Y2Rh6As (yttrium rhodium arsenide) (#225) was studied in ML-r²SCAN, where its ε″ (interband, 1 eV) equals 27.
Within ML-r²SCAN, intermetallic ScHfCo2Sn2 (#156) is found to have an ε″ (interband, 1 eV) of 16.
Within ML-r²SCAN, intermetallic Mg5TiPt4 (#123) is found to have an ε″ (interband, 1 eV) of 49.
Within ML-r²SCAN, Pt8SiB2 (#12) is found to have an ε″ (interband, 1 eV) of 39.
Ca3Ga5Si2Rh3 (#10) was studied in ML-r²SCAN, where its ε″ (interband, 1 eV) equals 33.
Within ML-r²SCAN, ZrNbAlZnAu3 (I-42m) is found to have an ε″ (interband, 1 eV) of 27.
Ge5Se4O (C2/m) was studied in ML-r²SCAN, where its ε″ (interband, 1 eV) equals 22.
intermetallic W2RuIr5 (#38) was studied in ML-r²SCAN, where its ε″ (interband, 1 eV) equals 34.